Machine-learning estimates, not calculations

ML-estimated HSE predicts that Mo on Zr's site next to W on Zr's site in monoclinic ZrO2 [P21/c] has an association energy (Mo(Zr)• + W(Zr)•• ⇌ (Mo(Zr)–W(Zr))•••, isolated defects minus complex) of -0.16 eV. ML-HSE gives Al on C's site next to interstitial O in 4H-SiC [P63mc] an association energy (Al(C)′ + O(i)′′ ⇌ (Al(C)–O(i))′′′, isolated defects minus complex) of -0.51 eV.